- Si2TcOs (space group Fm-3m), (110) surface: an ML model of the study of adsorption in HSE06+D4 (starting from r2SCAN+rVV10's structures) energy of adsorption of sulfur from D4-corrected HSE06 -2.00 eV
- Mo-Bi compound Mo3Bi (space group Pm-3n), (100) surface: an ML model of the study of adsorption in HSE06+D4 (starting from r2SCAN's structures) energy of adsorption of sulfur from D4-corrected HSE06 -2.80 eV
- Nb-Pt-Zn compound Nb6PtZn (space group Pm-3), (211) surface: ML-RPBE RPBE adsorption energy of H -0.86 eV
- Cu2MgSnSe4 (space group I-42m), (001) surface: ML-r²SCAN COOH adsorption energy (r2SCAN) 0.34 eV